Estimates, from a fitted model

# ML-estimated band gap E_g [electron volts]; ML-estimated maximum zone-centre phonon frequency [cm⁻¹]
BN2O7Ti2Y3: 2.5, 1196
ErHg7S6Cl5: 2.5, 369
N3NbTi: 1.3, 772
Ba2IP0.9Sb0.1: 1.7, 216
YbSe0.4S0.6: 1.2, 221
KN18Nd3: 4.0, 2131
Fe6Na3O31PTe6: 2.4, 904
La3LuSe5.4Pt0.6 (space group Pnnm): 1.2, 215
Eu0.15Pb2.85O4: 2.1, 580
Zn0.7Cu1.3H3ClO3: 2.9, 2911
Be3NSb (space group Pm-3m): 0.9, 760
Ag9RhS10Zr2: 1.3, 367
KCdAsS4: 2.6, 423
Bi1.7Ru0.3SI2O11: 2.5, 1040
F2NiO5TeW: 3.3, 972
ScAgSe2: 1.3, 246